Formula & Space group & Case & Functional & Result \\
\hline
Bi9Cu5Y6O35 & C2/c & temperature: 300 K & ML-r2SCAN+U & κ_lat 2.41 W m⁻¹ K⁻¹ \\
Y2CaCl8 & P4/mmm & - & ML-r2SCAN shifted to the HSE06 gap & refractive-index anisotropy at 589 nm 0.034 \\
SrCu2PbSe4 & Ama2 & - & ML-r2SCAN and r2SCAN+rVV10 & vibrational part of the static dielectric constant 9.7 \\
BAlO3 & Pnma & - & ML-HSE06 & m*_DOS,h 5.1 mₑ \\